ML-HSEsol gives In₂Ba₃HgAs₂S₄ [P1, #1] an estimated band gap of 1.83 eV. ML-HSE06 hybrid DFT predicts that TlAgF4 [Pnc2] has an estimated band gap of 1.35 eV. ML-HSE06 hybrid DFT predicts that Al₄MgSiSb₆ [I-4, #82] has an estimated band gap of 1.49 eV. ML-HSE06 hybrid DFT gives the terbium bismuth vanadium oxide TbBiV₂O₈ [Pbam, #55] (remark: 4f levels left out) an estimated band gap of 4.02 eV. ML-HSE06 hybrid DFT gives MgAcPoO₆ [C2, #5] an estimated band gap of 1.18 eV. ML-HSE06+D3 predicts that GeAsSe₃ [R3m, #160] has an estimated band gap of 0.00 eV. ML-HSE06 hybrid DFT predicts that the barium cobalt tantalum oxide Ba₄CoTa₃O₁₂ [Im-3m, #229] has an estimated band gap of 0.00 eV. ML-G0W0 with spin-orbit coupling gives the calcium lanthanum selenide CaLa₂Se₄ [P2/m, #10] an estimated band gap of 2.53 eV.